A fitted model's guesses for possibly hypothetical materials (not calculations).

Formula; Symmetry; Case; Functional; Result
C12H36BaBiI12P4; P-1; -; ML-r²SCAN+rVV10; Pugh's ductility index (B/G) 2.1
NaBiTe2O8; Cmmm; at 300 K; ML-r²SCAN; lattice thermal conductivity κl in the c direction 6 W/m-K
Mg1 Mn2 Nb2; P4/mbm, no. 127; -; ML-r²SCAN; 12 component of the elastic stiffness tensor in Voigt notation 63 GPa
LiSr2CuAs2; P-6m2; (11-26) surface, from the bulk band edges; ML-HSE06; EA 2.0 eV
Cd1 Cr1 O5 Ta1; C2/c, no. 15; -; ML-r²SCAN; h⁺ polaron binding energy 278 meV
O2 Ra1 Zn1; Cmcm, no. 63; -; ML-r²SCAN; maximum polar-mode LO frequency ωLO 597 1/cm
Sc4Ta2V2N3; Cmm2; -; ML-r²SCAN; spin polarization at the Fermi level -2 %
Au2 Ni1 Zn3; Cmmm, no. 65; -; ML-r²SCAN; R(650 nm) 64 %
Bi2 Ca1 Nb2 Se9; Cmc2_1, no. 36; -; ML-DD-r²SCANH with spin-orbit coupling; lowest direct band-to-band transition energy minus band gap in DD-r2SCANH 0.07 eV
F6 Fr2 Pa1; P-3m1, no. 164; -; ML-r²SCAN shifted to the HSE06 gap; Δn at 589 nm 0.015
Ca1 Ga1 Ir1; P4/nmm, no. 129; -; ML-r²SCAN; imaginary part of the relative permittivity at 633 nm 21
BeAl2Te3S; P1; -; ML-r²SCAN+rVV10; predicted smallest same-k valence-to-conduction gap with SOC 2.1 eV